Estimates, from a fitted model

For each compound: ML-estimated bulk modulus B [GPa]; ML-estimated atomic volume [Å³ per atom]; ML-estimated Debye temperature [kelvins]; ML-estimated melting temperature T_m [K]
CeTl0.2In4.8Ir | 90 23.3 220 1469
SnTeOs | 110 21.9 270 1472
Cd3Si3Fe2O12 | 160 11.02 540 1541
CaDyMg2Sb3 | 44 28.4 260 1448
Mg0.74Fe0.26O | 160 9.62 760 2258
S0.2Se0.8 | 14 26.7 150 470
Ca1.94Bi0.06Nb2O7 | 130 12.75 510 1816
BaPd3S4 | 76 20.6 250 1401
MnNiBi | 79 18.79 230 1134
Ga6P | 59 20.3 290 544
La9Fe2Pt2Au6 | 71 25.3 160 1343
La4.4B0.6Ti5O17.05 | 150 12.32 470 1863
Ti3Si0.85Ge0.15C2 | 180 12.02 770 2490
Y2FeGe | 79 21.7 300 1590
ScTiAlV | 100 17.48 420 1600
KPb2Br5 | 16 31.4 120 708
I5C4NO3 | 9 26.0 130 468
Er4HRh | 71 22.0 210 1320
BaVSi2S7 | 35 22.6 270 1353
Cr2GeO4 | 130 11.15 500 1740
P2Ru5 | 260 13.25 360 1749
Mn2Nb5Si8 | 190 14.53 550 2118
K3AlH6 | 22 15.42 380 804
BaMg4O8 | 100 11.45 540 1581
Si0.23Ge0.77 | 80 22.0 400 1078
GeC | 200 11.92 740 2030
Ba3BeBr3F5 | 43 21.4 230 1136
MnSb2 (Pnnm) | 52 23.0 260 990
ScAgTe2 | 47 26.8 180 1322
LaMn4P12 | 130 14.72 640 1510
Ga3Pb | 47 22.2 150 410
PrAuBr6 | 18 32.2 130 676